Q: What does ML-r²SCAN+rVV10 give for Sr2InGeAs (space group C2/c, monoclinic)?
A: The compression modulus is 37.6 GPa.

Q: What does ML-r²SCAN give for Na2Mg(PO4)Cl (space group Pbcn, orthorhombic)?
A: The effective mass of electrons is 0.47 m0.

Task: estimate the ML-r²SCAN+rVV10 result for K6BaCa2Ti3O12 (space group Pmn21, orthorhombic).
Answer: estimated energy band gap 4.22 eV

Task: estimate the ML-r²SCAN+rVV10 with HSE06 band edges result for F-43m InAs(110) on Pnma SrTa2O6(100).
Answer: band offset VBM(film) − VBM(substrate) 4.09 eV

Task: estimate the ML model of a dielectric-dependent hybrid + spin-orbit coupling result for the β-Al0.75In1.25O3/β-Al0.75In0.5Ga0.75O3 heterojunction on a (001) β-Al0.75Ga1.25O3 substrate (remark: this method failed a lab check).
Answer: band offset CBM(second layer) − CBM(first layer) 0.28 eV

Q: What does ML-HSE06 give for an Al-for-Zn substitution in Zn2MoO4(TeO3) (space group P21, monoclinic) (remark: further charges may be stable)?
A: The acceptor level (0/−) above E_v is 4.40 eV.

Task: estimate the ML-r²SCAN+rVV10 with HSE06 band edges result for Ru(0001) on β-gallia-type Ga2O3(010).
Answer: Schottky barrier Φ_n 1.14 eV

Task: estimate the ML-r²SCAN+rVV10 result for amorphous Ta-Mo (16 at.% Mo, balance Ta) (remark: a learned potential made the glass).
Answer: Young's modulus E 144 GPa

Task: estimate the ML-r²SCAN result for Au2ZrSr3 (space group P4/mmm, tetragonal).
Answer: plasma frequency 3.24 eV

Task: estimate the ML-HSE06 + spin-orbit coupling result for the CdS0.3125Se0.6875/In0.375Al0.625As0.5Sb0.5 heterojunction on a (001) GaSb substrate (remark: this method failed a lab check).
Answer: band offset VBM(first layer) − VBM(second layer) -1.07 eV

Q: What does an ML model of a dielectric-dependent hybrid + spin-orbit coupling give for the K0.5Na0.5Ta0.5Nb0.5O3/PbHfO3 heterojunction on a (001) Ba0.5Ca0.5TiO3 substrate (remark: this method failed a lab check)?
A: The band offset VBM(first layer) − VBM(second layer) is -0.95 eV.

Q: What does ML-r²SCAN+U+rVV10 give for Fe2MoO6 (space group P63/mmc, hexagonal)?
A: The effective mass of electrons is 3.4 m0.